triclinic Cu₃MnBa₂S₆O₁₈ (P1̄, triclinic) was studied in ML-DFT (r2SCAN), where its estimated aV (lowest direct gap) equals -0.06 eV.
Within ML-r²SCAN with HSE06 band edges, an Al dopant on a Zn site (Al_{Zn}) in orthorhombic ZnSr₂O₃ (Pnma, orthorhombic) (Δμ at the growth limit of lowest defect ΔHf) (remark: further charges may be stable) is found to have a formation energy (charge +1, Fermi level at VBM) of -2.27 eV.
the monoclinic ZrNi₂O₄(011) surface (Pc, monoclinic) was studied in ML-r²SCAN+U, where its estimated E_gap at the surface equals 2.12 eV.
trigonal Ga₄Ni (P3₁21, trigonal) was studied in ML-DFT (r2SCAN), where its mean acoustic wave velocity equals 2.86 km s⁻¹.